Estimated by a model fitted to DFT

estimated HSE06 gives a pair made of substitutional Lu and substitutional Se in Si-I an association energy (isolated defects minus complex) for Lu_Si⁻¹ + Se_Si⁺² ⇌ (Lu_Si-Se_Si)⁺¹ of 1.81 eV.
ML-HSE06 predicts that Cl on O's site next to interstitial Li in β-Ga2O3 [C2/m] has an association energy (isolated defects minus complex) for Cl_O⁺¹ + Li_i⁺¹ ⇌ (Cl_O-Li_i)⁺² of -0.35 eV.
ML-HSE06 gives a pair made of substitutional S on the Si site and interstitial Be in zinc-blende SiGe (atomically ordered alloy) an association energy (isolated defects minus complex) for neutral defects of 0.77 eV.
ML-HSE06 gives a pair made of substitutional Lu on the Hf site and substitutional N on the O site in baddeleyite-type HfO2 (remark: shallow levels aren't counted) an ε(+1/+2) − E_v of 1.53 eV.